Estimates, from a fitted model

# ML-estimated highest Γ-point phonon frequency [cm-1]; ML-estimated formation enthalpy [eV/atom]; ML-estimated melting temperature T_m [K]; ML-estimated hardness [gigapascals]
PtFeCa2O6 650 -2.06 1712 8.9
SnCd2 109 -0.01 522 1.13
Zn4MnO5 584 -1.85 1877 4.68
SrH2Br2O7 1570 -0.84 657 1.88
SrLu2S4 320 -2.36 1998 3.47
BaAl1.9917W0.0054Mo0.0013Fe0.0016O4 944 -3.44 2068 7.3
PtSi2 398 -0.44 1438 10.3
Ba0.6La0.4H6 2097 -0.30 599 2.01